## Sr4Ca3Al2Sb6 (strontium calcium aluminum antimonide) in R-3m, no. 166, temperature: 300 K
ML-r2SCAN meta-GGA results
median MFP of heat-carrying phonons: 23 nm